Machine-learning estimates, not calculations

4H-SiC, complex of substitutional N on the C sublattice and substitutional Se on the C sublattice by surrogate HSE06 (remark: shallow levels aren't counted) => location of ε(0/-1) above the valence band edge 3.13 eV
monoclinic HfO2, interstitial N immediately neighbouring one Cr atom in an interstitial position by estimated HSE06 (remark: shallow levels aren't counted) => position of the +6/+5 level above the VBM 0.54 eV
α-Al2O3, P atom occupying an Al site paired with Si substituting for Al by ML-predicted HSE06 (remark: shallow levels aren't counted) => -1/-3 charge-state transition energy above the VBM 6.79 eV